Neural-network predictions for materials that may not exist:

Task: estimate the ML-r²SCAN+rVV10 result for a (10-110)-oriented surface of rhombohedral SiS2 [R-3m, no. 166].
Answer: surface energy σ 0.23 J m-2

Task: estimate the ML-r²SCAN result for Cd and Zn on each other's sites in CdZn7S8 [F-43m] (charge: 0).
Answer: ΔE for site exchange of a nearby atom pair -0.12 eV